Q: What does ML-r2SCAN give for Cu2ZnGeTe2S2 in #5?
A: The bulk modulus is 66 GPa.

Q: What does ML-r2SCAN give for Co2Pd9Au in #123?
A: The bulk modulus is 182 GPa.

Q: What does ML-r2SCAN give for NaTi5Se8 in #148?
A: The bulk modulus is 52 GPa.

Task: estimate the ML-r2SCAN result for SnNb2O5 in #1.
Answer: bulk modulus 73 GPa

Task: estimate the ML-r2SCAN+rVV10 result for Pb3ZnS4 in #221.
Answer: bulk modulus 66 GPa

Q: What does ML-r2SCAN give for AlV4Fe2Co in #216?
A: The bulk modulus is 154 GPa.

Task: estimate the ML-r2SCAN result for Ba2Pd4CuGa3 in P-4m2.
Answer: bulk modulus 76 GPa

Task: estimate the ML-r2SCAN result for Ca5TaV3O15 in #165.
Answer: bulk modulus 105 GPa